Predictions of a model fitted to DFT for known or invented materials (not calculations):

ML-r2SCAN, quasi-harmonic to first order run on ScZr2Sn3 (P-3m1) finished: mean linear thermal expansion coefficient at room temperature from r2SCAN = 10.9 ×10⁻⁶ K⁻¹
ML-r2SCAN+rVV10 with HSE06 band edges run on cubic Mg2Ge(111)/cubic InP(100) interface, fit 2 finished: valence band lineup (Mg2Ge measured from InP) = 0.65 eV
ML-hybrid DFT (HSE06) run on GaInCaO4 (R3m), Hf_In (remark: further charges may be stable) finished: (0/+1) donor level above the valence band = 3.59 eV
ML-r2SCAN+rVV10 run on MgBe2S3 (Cmc21), (110) surface finished: γ_surf = 0.71 J m-2
ML-r2SCAN+U run on SbMn3B4O12 (C2) finished: G-modulus = 59 GPa
ML-DFT (r2SCAN) run on Cr in W at 450 K finished: grain boundary segregation free energy = -0.66 eV
ML-DFT (r2SCAN) run on Rb6Ge10O23 (Amm2), neutral V_Ge, Ge-rich conditions finished: formation enthalpy = 8.19 eV
an ML model of a learned potential run on amorphous S71La29 oxynitride with 20% N finished: mass per unit volume = 4.03 g/cm³
ML-r2SCAN+rVV10 run on Sn3Ca3RbBO11 (P1) finished: isotope-pure κph at room temperature, averaged over directions (BTE, r2SCAN) = 3.3 W m⁻¹ K⁻¹
ML-DFT (r2SCAN) run on Pt12Ni5Fe9 (Cmm2) finished: E_form = -0.26 eV/atom
ML-HSE06 + SOC run on ZnxCd1−xSe (x = 0.875)–Al0.25Ga0.75As0.4375P0.5625 heterointerface, pseudomorphic on Zn0.75Cd0.25Se(001) (remark: this method failed a lab check) finished: conduction band lineup (Al0.25Ga0.75As0.4375P0.5625 measured from Zn0.875Cd0.125Se) = 0.22 eV
ML-DFT (r2SCAN) run on In-doped Ti at 800 K finished: grain boundary segregation free energy = -0.23 eV